ML-DFT-r2SCAN predicts that the (100) surface of ScRuIrGa (space group F-43m) has a surface energy σ of 2.26 J/m2.
ML-DFT-r2SCAN predicts that the Hf₆Cd₄Tl₂N₃(0001) surface (space group P3m1) has a surface energy σ of 0.60 J/m2.
ML-r2SCAN+rVV10 gives the CaMgF₄(001) surface (space group Cmc2₁) a surface energy σ of 0.76 J/m2.
ML-r2SCAN+rVV10 gives the (001) surface of CaTa18Mo16As4 (space group P4/mmm) a surface energy σ of 0.55 J/m2.
ML-DFT-r2SCAN predicts that the Eu₃Np₃V₄O₁₄(011) surface (space group Immm) has a surface energy σ of 1.37 J/m2.
ML-r2SCAN+rVV10 predicts that the (100) surface of AcCuSn (space group I-4c2) has a surface energy σ of 1.07 J/m2.
ML-r2SCAN+rVV10 predicts that the (010) surface of La10Bi4PdRh (space group Pnma) has a surface energy σ of 0.91 J/m2.
ML-r2SCAN+rVV10 predicts that the AgY₅Se₈(101) surface (space group I-4) has a surface energy σ of 0.77 J/m2.